Estimated by a model fitted to DFT

ML-predicted HSE06 run on HfO2 (space group Pca21), N on interstitial sites [-3], polar orthorhombic finished: kinetic barrier to long-range diffusion = 1.25 eV
ML-predicted r2SCAN run on AlAs, substitutional Cd on the Al sublattice diffusing with a Al vacancy carrying total charge -4, zinc-blende finished: migration energy = 1.9 eV
ML-predicted HSE06 run on ZrSiO4, Ta(i) carrying total charge +1, zircon-type finished: migration barrier = 0.66 eV
ML-r2SCAN run on zinc-blende CdTe, +4 state of Sn interstitial finished: energy barrier for diffusion (excluding formation) = 1.3 eV
ML-r2SCAN run on Y3Al5O12 (space group Ia-3d), interstitial C diffusion, garnet, charge -2 finished: migration barrier = 1.32 eV
ML-estimated r2SCAN run on CaF2 (space group Fm-3m), K in interstitial configuration in charge state +1, fluorite-type finished: migration enthalpy = 2.04 eV
ML-r2SCAN run on LiTaO3 (space group R3c), S_int(-2), rhombohedral finished: migration barrier = 1.2 eV
estimated HSE06 run on BN (space group P63/mmc), Co migration by the interstitial mechanism, hexagonal, charge 0 finished: energy barrier for diffusion (excluding formation) = 0.15 eV